Output of a DFT surrogate for materials that may not exist:

formula, symmetry, theory, valence spin splitting coefficient α [eV Å]
PbTi3O7, R-3, ML-r2SCAN + SOC, 0.0000